1. tetragonal K5IBr4 (101) surface (I4/mmm): ML-r2SCAN meta-GGA E_vac − E_VBM 5.8 eV
2. monoclinic Hg3As4O8 (100) surface (P21/c): ML-r2SCAN meta-GGA E_vac − E_VBM 6.3 eV
3. ZnGeTeO6 (P312), (0001) surface: ML-r2SCAN+rVV10 E_vac − E_VBM 7.9 eV
4. tetragonal La2CuInSe5 (114) surface (I-4): ML-r2SCAN+rVV10 E_vac − E_VBM 5.2 eV